Calculated results with some random noise added

approximate hybrid DFT (HSE06) gives B at the Al position complexed with Zr at the Al position (B$_{\mathrm{Al}}$–Zr$_{\mathrm{Al}}$) in aluminium nitride (AlN) a transition level below conduction band (+2/+1) of 4.79 eV.

approximate hybrid DFT (HSE06) predicts that Ga at the Si position complexed with Ge at the Si position (Ga$_{\mathrm{Si}}$–Ge$_{\mathrm{Si}}$) in 4H-carborundum in P6$_3$mc (remark: Ga_Si–Ge_Si(+1) may not be converged; at or just beyond a band edge in HSE06) has a transition level below conduction band (+1/0) of 2.88 eV.

approximate hybrid DFT (HSE06) gives interstitial Ga in wurtzite GaN in P63mc a transition level below conduction band (+3/+2) of 1.54 eV.